Estimates for ideal, clean interfaces

| Crystal | Method | Remark | Work of separation [J/m²] |
|---|---|---|---|
| Nb (110)/Sr2PdO3 (001) interface | ML-r²SCAN+rVV10 | this method failed a lab check: work of separation | 1.75 |
| Cmcm YGe(010) on Fm-3m Ag(111) | ML-r²SCAN+rVV10 | - | 1.82 |
| Tm (10-11)/Ni3B (010) interface | ML-r²SCAN+rVV10 | - | 4.44 |
| Cu3Au(111) on CaF2(110) (fluorite structure) | ML-r²SCAN+rVV10 | this method failed a lab check: a work of adhesion's change between two substrates | 0.55 |
| P-3m1 CaCd2Sb2(0001) on P6322 BaAl2O4(0001) | ML-r²SCAN+rVV10 | - | 1.04 |
| BaAl2O4 (0001)/Cr2O3 (0001) interface | ML-r²SCAN+rVV10 | - | 3.82 |
| AuSn4 (010)/monoclinic ZrO2 (11-1) interface | ML-r²SCAN+rVV10 | this method failed a lab check: work of separation | 0.56 |
| Al (100)/TiNiSn (110) interface | ML-r²SCAN+rVV10 | this method failed a lab check: work of separation | 2.79 |
| Hf2Si (211)/Pd7Se4 (110) interface | ML-r²SCAN+rVV10 | - | 3.6 |
| Ni3S2 (10-11)/CuGaO2 (01-12) interface | ML-r²SCAN+rVV10 | this method failed a lab check: work of separation | 0.94 |
| Y(0001) on PbWO4(001) (scheelite structure) | ML-r²SCAN+rVV10 | this method failed a lab check: a work of adhesion's change between two substrates | 2.09 |
| Cu15Si4 (100)/Ta5B6 (010) interface | ML-r²SCAN+rVV10 | - | 4.36 |
| SrF2 (110)/Si3Ge (110) [diamond structure (100)] interface | ML-r²SCAN+rVV10 | - | 0.72 |
| Ce (111)/YVO4 (100) | ML-r²SCAN+rVV10 | this method failed a lab check: a work of adhesion's change between two substrates | 1.76 |
| Pm-3m PrMg(100) on I4/mcm SrS2(100) | ML-r²SCAN+rVV10 | this method failed a lab check: work of separation | 2.75 |
| TiH2 (101)/Hf5Ge3 (10-10) interface | ML-r²SCAN+rVV10 | - | 2.98 |
| CsHgF3 (100)/LaOBr (001) interface | ML-r²SCAN+rVV10 | - | 0.5 |
| Ta2Se (001)/ferroelectric orthorhombic ZrO2 (100) interface | ML-r²SCAN+rVV10 | this method failed a lab check: work of separation | 0.37 |
| Sn(100) on ZrC(110) (rock salt structure) | ML-r²SCAN+rVV10 | this method has passed no lab check, and failed one on pairs that react | 2.69 |
| MnPt (101)/Re (0001) interface | ML-r²SCAN+rVV10 | - | 4.64 |
| Fm-3m Cu(110) on I41/a BaMoO4(101) | ML-r²SCAN+rVV10 | this method failed a lab check: work of separation | 0.81 |
| P-6m2 MoP(10-11) on Pm-3m RbCaF3(110) | ML-r²SCAN+rVV10 | this method failed a lab check: work of separation | 0.92 |
| Nb3S4 (10-10)/δ-NbN (100) interface | ML-r²SCAN+rVV10 | - | 1.8 |
| Ta6S (100)/NiSb2 (010) interface | ML-r²SCAN+rVV10 | - | 2.51 |
| Ti5Al2C3 (0001)/CoSn2 (101) interface | ML-r²SCAN+rVV10 | - | 3.49 |
| IrO2 (100)/ZnSiO3 (110) interface | ML-r²SCAN+rVV10 | this method failed a lab check: work of separation | 1.6 |
| CaPtO3 (010)/Ba2ZnAs2 (110) interface | ML-r²SCAN+rVV10 | - | 1.98 |
| Nb3S4 (10-10)/K2SnCl6 (100) interface | ML-r²SCAN+rVV10 | this method failed a lab check: work of separation | 0.8 |
| Sb2S3 (101)/SiC (110) [F-43m] interface | ML-r²SCAN+rVV10 | - | 0.95 |
| HfC (100)/WSi2 (110) interface | ML-r²SCAN+rVV10 | - | 2.84 |
| Al3Sc (111)/SrF2 (111) | ML-r²SCAN+rVV10 | this method failed a lab check: a work of adhesion's change between two substrates | 0.43 |
| InSb (100)/Sc2Se3 (001) interface | ML-r²SCAN+rVV10 | - | 0.56 |